Estimates for ideal, clean interfaces

crystal; theory; remark; work of separation [J/m²]
Fm-3m Pd(100) on Fm-3m Co2MnAl(100); ML-predicted r²SCAN+rVV10; -; 5.43
P-4m2 AlInAs2(100) [zincblende (110)] on R-3m Ba2NF(10-14); ML-predicted r²SCAN+rVV10; -; 0.87
P-3m1 PtSe2(0001) on P4_2/m La2Pd2O5(100); ML-predicted r²SCAN+rVV10; this method failed a lab check: work of separation; 0.47
I4/mcm W5Si3(101) on I4/m Ti5Se4(100); ML-predicted r²SCAN+rVV10; -; 1.63
P6/mmm ScB2(10-11) on I4_1md NbAs(001); ML-predicted r²SCAN+rVV10; -; 3.7
Fm-3m Th(100) on F-43m TiCoSb(100); ML-predicted r²SCAN+rVV10; this method failed a lab check: work of separation; 2.52
Fd-3m LaRu2(110) on I4/mmm WSi2(001); ML-predicted r²SCAN+rVV10; -; 4.28
Im-3m Ta(100) on Cmcm LaRh(010); ML-predicted r²SCAN+rVV10; -; 2.5
I4/mcm Ni2B(110) on Fm-3m AgBr(111); ML-predicted r²SCAN+rVV10; this method failed a lab check: work of separation; 1.74
Zr(0001) on Li-ended LiAlO2(101) (γ-LiAlO2 structure); ML-predicted r²SCAN+rVV10; this method failed a lab check: a work of adhesion's change between two substrates; 1.21
Fm-3m ThN(100) on Pm-3m SrTiO3(100); ML-predicted r²SCAN+rVV10; this method failed a lab check: work of separation; 2.19
Pm-3m TbHg(100) on Fm-3m HfB12(111); ML-predicted r²SCAN+rVV10; -; 4.11
P6_3/mmc WB2(0001) on P6/mmm VB2(10-11); ML-predicted r²SCAN+rVV10; -; 5.3
P6_3/mmc AuSn(10-11) on P4/mmm NbRu(111); ML-predicted r²SCAN+rVV10; -; 3.34
P-3m1 TiSe2(0001) on F-43m BeTe(100); ML-predicted r²SCAN+rVV10; this method failed a lab check: work of separation; 0.4
Fd-3m NdMg2(110) on Cmce LaOS(201); ML-predicted r²SCAN+rVV10; this method failed a lab check: work of separation; 2.06
P6_3/mmc Al5C3N(0001) on R3m Ga3PO7(11-20); ML-predicted r²SCAN+rVV10; -; 1.79
Pm-3m ZrIr3(100) on P-3m1 Co2AlSi2(01-11); ML-predicted r²SCAN+rVV10; -; 5.38
Pb(111)/ReO3(110) (rhenium trioxide type); ML-predicted r²SCAN+rVV10; this method has passed no lab check, and failed one on pairs that react; 0.52
P-62m Pd2Ge(10-10) on Pm-3m Ca3BiN(110); ML-predicted r²SCAN+rVV10; this method failed a lab check: work of separation; 1.63
R-3m RbErS2(10-14) on P-4m2 InGaAs2(112) [zincblende (110)]; ML-predicted r²SCAN+rVV10; -; 0.54
Pm-3m YPt3(110) on Fm-3m Ir(100); ML-predicted r²SCAN+rVV10; -; 4.51
Immm Nb3B4(001) on P-3m1 BaMg2As2(0001); ML-predicted r²SCAN+rVV10; this method failed a lab check: work of separation; 1.94
Cu3Au(111)/MoO2(−101) (tugarinovite type); ML-predicted r²SCAN+rVV10; this method has passed no lab check, and failed one on pairs that react; 1.24